Machine-learning estimates, not calculations

formula & space group & system & functional & result \\
\hline
molybdenite (MoS₂) & P6₃/mmc, no. 194 & Y–Na complex (Y_Mo–Naᵢ) & surrogate HSE06 & binding energy (positive if they attract) (Y_Mo(-1) + Na_i(+1) → Y_Mo–Na_i(0)) 0.5 eV \\
beta-Ga₂O₃ & C2/m, no. 12 & C–Y complex (CO–YGa) & ML-HSE06 & binding energy (positive if they attract) (between neutral defects) -0.67 eV \\
GaAs & - & vacancy–K complex (V_Ga–Kᵢ) & surrogate HSE06 & binding energy (positive if they attract) (v_Ga(-3) + K_i(+1) → v_Ga–K_i(-2)) 1.6 eV \\
3C-SiC & - & Cl–Co complex (ClC–CoC) & ML-estimated HSE06 & binding energy (positive if they attract) (Cl_C(+1) + Co_C(-1) → Cl_C–Co_C(0)) 0.94 eV \\
monoclinic ZrO₂ & P2₁/c, no. 14 & Ba–Cd complex (BaZr–CdZr) & surrogate HSE06 & binding energy (positive if they attract) (between neutral defects) 1.24 eV \\
α-quartz SiO₂ & P3₂21, no. 154 & N–vacancy complex (NO–VSi) & ML-HSE06 & binding energy (positive if they attract) (between neutral defects) 3.3 eV \\
rhombohedral perovskite LaAlO₃ & - & C–Na complex (C_O–Naᵢ) & ML-predicted HSE06 & binding energy (positive if they attract) (C_O(-1) + Na_i(+1) → C_O–Na_i(0)) 0.46 eV \\
GaP & - & C–Si complex (CGa–SiP) & ML-estimated HSE06 & binding energy (positive if they attract) (C_Ga(+1) + Si_P(-1) → C_Ga–Si_P(0)) 1.27 eV \\
α-SnO & P4/nmm, no. 129 & Ti–Fe complex (Ti_Sn–Feᵢ) & ML-estimated HSE06 & binding energy (positive if they attract) (Fermi level at the conduction band's bottom) 0.19 eV \\
monoclinic HfO₂ & - & Be–In complex (BeHf–InHf) & ML-estimated HSE06 & binding energy (positive if they attract) (Be_Hf(+1) + In_Hf(-1) → Be_Hf–In_Hf(0)) 1.11 eV \\
cubic Y₂O₃ & Ia3̄, no. 206 & Ca–S complex (CaY–SO) & ML-estimated HSE06 & binding energy (positive if they attract) (Ca_Y(-1) + S_O(+2) → Ca_Y–S_O(+1)) 1.11 eV \\
sapphire (Al₂O₃) & - & Sr–vacancy complex (SrAl–VAl) & ML-HSE06 & binding energy (positive if they attract) (Sr_Al(+1) + v_Al(+1) → Sr_Al–v_Al(+2)) 2.29 eV \\
α-quartz GeO2 & P3121 & I on O's site next to S on O's site & estimated HSE06 & binding energy (positive if they attract) (I_O(+1) + S_O(0) → I_O–S_O(+1)) 0.39 eV \\
hexagonal La₂O₃ & P3̄m1, no. 164 & Ge–Na complex (GeLa–NaLa) & ML-predicted HSE06 & binding energy (positive if they attract) (between neutral defects) 3.3 eV \\
anatase (TiO₂) & - & vacancy–Ni complex (V_O–Niᵢ) & surrogate HSE06 & binding energy (positive if they attract) (v_O(+2) + Ni_i(0) → v_O–Ni_i(+2)) 0.36 eV \\
BN & F-43m & C on B's site next to interstitial Co & ML-HSE06 & binding energy (positive if they attract) (between neutral defects) 2.57 eV \\
HfSiO₄ & I4₁/amd, no. 141 & Ge–K complex (Ge_Si–Kᵢ) & surrogate HSE06 & binding energy (positive if they attract) (Ge_Si(0) + K_i(+1) → Ge_Si–K_i(+1)) 0.15 eV \\
Si & - & Bi–Fe complex (Bi_Si–Feᵢ) & ML-estimated HSE06 & binding energy (positive if they attract) (Fermi level at the conduction band's bottom) 0.09 eV \\
MgO & - & Be–Lu complex (BeMg–LuMg) & ML-HSE06 & binding energy (positive if they attract) (Be_Mg(-1) + Lu_Mg(+1) → Be_Mg–Lu_Mg(0)) 0.87 eV \\
ceria (CeO₂) & Fm3̄m, no. 225 & Si–Cr complex (Si_O–Crᵢ) & ML-estimated HSE06 & binding energy (positive if they attract) (Si_O(0) + Cr_i(+1) → Si_O–Cr_i(+1)) 1.52 eV \\
CaF₂ & Fm3̄m, no. 225 & As–vacancy complex (AsF–VF) & estimated HSE06 & binding energy (positive if they attract) (As_F(+1) + v_F(+1) → As_F–v_F(+2)) 0.65 eV \\
GaN & - & Mo–N complex (Mo_Ga–Nᵢ) & estimated HSE06 & binding energy (positive if they attract) (Mo_Ga(+1) + N_i(+1) → Mo_Ga–N_i(+2)) 0.83 eV \\
ZnO & - & Al–Li complex (Al_Zn–Liᵢ) & ML-HSE06 & binding energy (positive if they attract) (Fermi level at the valence band's top) -0.59 eV \\
cubic diamond (C) & - & In–Sn complex (InC–SnC) & surrogate HSE06 & binding energy (positive if they attract) (In_C(-1) + Sn_C(0) → In_C–Sn_C(-1)) -2.12 eV \\